Machine-learning estimates, not calculations

Calculations on a LaPt2(111)/Pd2Si(0001) stack with estimated r2SCAN+rVV10 yield a work of separation of 3.09 J/m².
With estimated r2SCAN+rVV10, we obtain for a RuAl(111)/Au(110) stack a work of separation of 3.46 J/m².
With estimated r2SCAN+rVV10, we obtain for Ca(111) on RuB2(110) (ruthenium diboride structure) (remark: this method has passed no lab check, and failed one on pairs that react) a work of separation of 2.62 J/m².
Calculations on a HfN(100)/Cs(100) stack with estimated r2SCAN+rVV10 yield a work of separation of 0.35 J/m².
Calculations on Im-3m K(110) on Pnma MgB4(100) with estimated r2SCAN+rVV10 (remark: this method failed a lab check: work of separation) yield a work of separation of 0.96 J/m².
With estimated r2SCAN+rVV10, we obtain for a SiTe2(01-11)/Rb2S3(010) stack (remark: this method failed a lab check: work of separation) a work of separation of 0.32 J/m².
Calculations on a Nb3Se4(10-10)/Cu2SnTe3(010) stack with estimated r2SCAN+rVV10 yield a work of separation of 0.93 J/m².
Calculations on a Fe3Al2Si4(021)/rhombohedral InSe(0001) stack with estimated r2SCAN+rVV10 (remark: this method failed a lab check: work of separation) yield a work of separation of 0.67 J/m².
Calculations on a LaTaO4(001)/Na2O(110) stack with estimated r2SCAN+rVV10 yield a work of separation of 1.99 J/m².
Calculations on an AlB2-type YSi2(10-10)/Hf(10-10) stack with estimated r2SCAN+rVV10 yield a work of separation of 3.33 J/m².
Calculations on a FeNi3(100)/TaB2(10-12) stack with estimated r2SCAN+rVV10 yield a work of separation of 4.11 J/m².
Calculations on a Mg3Sb2(0001)/MgAl2C2(0001) stack with estimated r2SCAN+rVV10 yield a work of separation of 1.06 J/m².
With estimated r2SCAN+rVV10, we obtain for a TiSi2(010) [Fddd]/Ti3AlN(100) stack a work of separation of 2.75 J/m².
With estimated r2SCAN+rVV10, we obtain for an Au(100)/SrF2(111) stack (remark: this method failed a lab check: work of separation) a work of separation of 0.47 J/m².
Calculations on the MgGa2O4(001)–In(101) interface with estimated r2SCAN+rVV10 (remark: this method failed a lab check: a work of adhesion's change between two substrates) yield a work of separation of 0.48 J/m².
With estimated r2SCAN+rVV10, we obtain for a LiPd(10-11)/Tl2PtCl6(110) stack (remark: this method failed a lab check: work of separation) a work of separation of 1.88 J/m².
With estimated r2SCAN+rVV10, we obtain for a NdB6(111)/Ca2Si(100) stack (remark: this method failed a lab check: work of separation) a work of separation of 1.01 J/m².
With estimated r2SCAN+rVV10, we obtain for a KCl(100)/ZnSe(110) stack a work of separation of 0.24 J/m².
Calculations on the ReB2(11−20)–Sc(0001) interface with estimated r2SCAN+rVV10 (remark: this method has passed no lab check, and failed one on pairs that react) yield a work of separation of 4.7 J/m².
With estimated r2SCAN+rVV10, we obtain for R-3m Pt3Te4(0001) on I41/a SrMoO4(112) (remark: this method failed a lab check: work of separation) a work of separation of 0.34 J/m².
Calculations on a Bi(01-12)/MgNb2O6(010) stack with estimated r2SCAN+rVV10 (remark: this method failed a lab check: work of separation) yield a work of separation of 0.44 J/m².
With estimated r2SCAN+rVV10, we obtain for the B2O3(01−11)–Cd(0001) interface (remark: this method failed a lab check: a work of adhesion's change between two substrates) a work of separation of 0.25 J/m².
Calculations on a SnO2(100)/GdScO3(001) stack with estimated r2SCAN+rVV10 yield a work of separation of 2.47 J/m².
With estimated r2SCAN+rVV10, we obtain for a FeNi(101)/InF3(0001) stack (remark: this method failed a lab check: work of separation) a work of separation of 1.29 J/m².